{"formula": "SiMo2O8", "sg": "P-31c, no. 163", "case": "phosphorus-for-silicon substitution", "xc": "ML-HSE06", "remark": "further charges may be stable", "trap level Et − Ev (+1/0) [eV]": 3.3}
{"formula": "TlSrInO4", "sg": "P21/m", "case": "interstitial H", "xc": "ML-r²SCAN with HSE06 band edges", "remark": "further charges may be stable", "trap level Et − Ev (+1/0) [eV]": 2.2}
{"formula": "SrVO5SeF", "sg": "Pbca, no. 61", "case": "chlorine-for-oxygen substitution", "xc": "ML-HSE06", "remark": "further charges may be stable", "trap level Et − Ev (+1/0) [eV]": 2.9}
{"formula": "Na2S", "sg": "Fm-3m", "case": "Cd on Na's site", "xc": "ML-HSE06", "remark": "further charges may be stable", "trap level Et − Ev (+1/0) [eV]": 3.3}
{"formula": "CuScRb2P2", "sg": "P-4m2, no. 115", "case": "rubidium self-interstitial", "xc": "ML-HSE06", "remark": "further charges may be stable", "trap level Et − Ev (+1/0) [eV]": 1.8}
{"formula": "Cd2SeS", "sg": "P3m1, no. 156", "case": "iodine-for-selenium substitution", "xc": "ML-HSE06", "remark": "further charges may be stable", "trap level Et − Ev (+1/0) [eV]": 1.7}
{"formula": "silver bismuth disulfide", "sg": "I4_122, no. 98", "case": "sulfur self-interstitial", "xc": "ML-DD-RSH-CAM", "remark": "further charges may be stable", "trap level Et − Ev (+1/0) [eV]": 0.3}
{"formula": "trihafnium tetranitride", "sg": "I-43d, no. 220", "case": "hydrogen at an interstitial site", "xc": "ML-r²SCAN with HSE06 band edges", "remark": "further charges may be stable", "trap level Et − Ev (+1/0) [eV]": 1.9}
{"formula": "ZnP2S6", "sg": "C2/c, no. 15", "case": "silicon-for-zinc substitution", "xc": "ML-HSE06", "remark": "further charges may be stable", "trap level Et − Ev (+1/0) [eV]": 1.2}
{"formula": "lithium nitridoferrate(III)", "sg": "Cmce, no. 64", "case": "fluorine-for-iron substitution", "xc": "ML-DD-RSH-CAM", "remark": "further charges may be stable", "trap level Et − Ev (+1/0) [eV]": 1.6}
{"formula": "germanium(IV) selenide", "sg": "P2_1/c, no. 14", "case": "aluminum-for-germanium substitution", "xc": "ML-r²SCAN+rVV10 with HSE06 band edges", "remark": "further charges may be stable", "trap level Et − Ev (+1/0) [eV]": 0.3}
{"formula": "Ga3In3Sb6Te6As4", "sg": "I-42d, no. 122", "case": "antimony self-interstitial", "xc": "ML-HSE06", "remark": "further charges may be stable", "trap level Et − Ev (+1/0) [eV]": 0.5}
{"formula": "molybdenum(IV) sulfide", "sg": "R3m, no. 160", "case": "platinum-for-molybdenum substitution", "xc": "ML-r²SCAN+rVV10 with HSE06 band edges", "remark": "further charges may be stable", "trap level Et − Ev (+1/0) [eV]": 0.0}
{"formula": "RuTe2", "sg": "Pnnm", "case": "Sb on Te's site", "xc": "ML-HSE06", "remark": "further charges may be stable", "trap level Et − Ev (+1/0) [eV]": 0.0}
{"formula": "Y3O4Br", "sg": "Cmcm, no. 63", "case": "vacant oxygen site", "xc": "ML-HSE06", "remark": "further charges may be stable", "trap level Et − Ev (+1/0) [eV]": 4.3}
{"formula": "Sb2Se2S", "sg": "P2/c, no. 13", "case": "fluorine-for-sulfur substitution", "xc": "ML-DD-RSH-CAM", "remark": "further charges may be stable", "trap level Et − Ev (+1/0) [eV]": 1.1}
{"formula": "NbSeCl3", "sg": "P2/c, no. 13", "case": "oxygen-for-chlorine substitution", "xc": "ML-r²SCAN+rVV10 with HSE06 band edges", "remark": "further charges may be stable", "trap level Et − Ev (+1/0) [eV]": 0.2}
{"formula": "In2BaP4", "sg": "Fddd, no. 70", "case": "carbon-for-phosphorus substitution", "xc": "ML-r²SCAN with HSE06 band edges", "remark": "further charges may be stable", "trap level Et − Ev (+1/0) [eV]": 0.3}
{"formula": "barium zinc oxide", "sg": "Pmc2_1, no. 26", "case": "aluminum-for-barium substitution", "xc": "ML-r²SCAN with HSE06 band edges", "remark": "further charges may be stable", "trap level Et − Ev (+1/0) [eV]": 3.2}
{"formula": "Y2Sr3P4", "sg": "C2/c, no. 15", "case": "vacant phosphorus site", "xc": "ML-HSE06", "remark": "further charges may be stable", "trap level Et − Ev (+1/0) [eV]": 1.4}
{"formula": "In10Hf4Si6S14O21", "sg": "Fd-3m, no. 227", "case": "fluorine-for-oxygen substitution", "xc": "ML-HSE06", "remark": "further charges may be stable", "trap level Et − Ev (+1/0) [eV]": 2.5}
{"formula": "ZnV2O6", "sg": "C2/m", "case": "interstitial H", "xc": "ML-r²SCAN with HSE06 band edges", "remark": "further charges may be stable", "trap level Et − Ev (+1/0) [eV]": 2.4}
{"formula": "Cd3MgSe4", "sg": "P-43m, no. 215", "case": "terbium-for-cadmium substitution", "xc": "ML-r²SCAN+rVV10 with HSE06 band edges", "remark": "further charges may be stable; 4f levels left out", "trap level Et − Ev (+1/0) [eV]": 2.0}
{"formula": "zinc diarsenide", "sg": "P4_32_12, no. 96", "case": "germanium-for-arsenic substitution", "xc": "ML-HSE06", "remark": "further charges may be stable", "trap level Et − Ev (+1/0) [eV]": 0.1}
{"formula": "MgCs2Ge4", "sg": "Pccn, no. 56", "case": "magnesium self-interstitial", "xc": "ML-HSE06", "remark": "further charges may be stable", "trap level Et − Ev (+1/0) [eV]": 1.2}
{"formula": "Ba3SeS2", "sg": "Immm, no. 71", "case": "sulfur-on-selenium antisite defect", "xc": "ML-DD-RSH-CAM", "remark": "further charges may be stable", "trap level Et − Ev (+1/0) [eV]": 0.3}
{"formula": "CdCu2GeTe2S2", "sg": "C2, no. 5", "case": "indium-for-cadmium substitution", "xc": "ML-r²SCAN with HSE06 band edges", "remark": "further charges may be stable", "trap level Et − Ev (+1/0) [eV]": 1.0}
{"formula": "strontium tungsten oxide", "sg": "P4/nbm, no. 125", "case": "fluorine-for-oxygen substitution", "xc": "ML-HSE06", "remark": "further charges may be stable", "trap level Et − Ev (+1/0) [eV]": 4.0}
{"formula": "cadmium orthosilicate", "sg": "I-42d, no. 122", "case": "silicon-on-cadmium antisite defect", "xc": "ML-r²SCAN with HSE06 band edges", "remark": "further charges may be stable", "trap level Et − Ev (+1/0) [eV]": 3.4}
{"formula": "potassium hexafluorotitanate(IV)", "sg": "P-62m, no. 189", "case": "niobium-for-titanium substitution", "xc": "ML-r²SCAN with HSE06 band edges", "remark": "further charges may be stable", "trap level Et − Ev (+1/0) [eV]": 5.5}
{"formula": "RbSn2(PO4)3", "sg": "R-3", "case": "Cl on O's site", "xc": "ML-HSE06", "remark": "further charges may be stable", "trap level Et − Ev (+1/0) [eV]": 4.6}
{"formula": "Ga3AlN4", "sg": "Cm", "case": "Si on Al's site", "xc": "ML-HSE06", "remark": "further charges may be stable", "trap level Et − Ev (+1/0) [eV]": 3.7}